Learned estimates of DFT results for real and hypothetical materials (not simulated directly).

Q: What does ML-r²SCAN+rVV10 with HSE06 band edges give for the hexagonal Si3N4(10-10)/SbI3(0001) heterointerface?
A: The VBM of Si3N4 relative to SbI3 is -0.5 eV.

Q: What does ML-r²SCAN+rVV10 with HSE06 band edges give for P42/mnm TiO2(110) on P-3m1 SrMg2N2(0001)?
A: The VBM of TiO2 relative to SrMg2N2 is -2.3 eV.

Q: What does ML-r²SCAN+rVV10 with HSE06 band edges give for I-42m Cu2ZnGeSe4(001) on Cmc21 Si2N2O(010)?
A: The VBM of Cu2ZnGeSe4 relative to Si2N2O is 1.5 eV.

Q: What does ML-r²SCAN+rVV10 with HSE06 band edges give for the BP(110)/CaI2(0001) heterointerface?
A: The VBM of BP relative to CaI2 is 0.9 eV.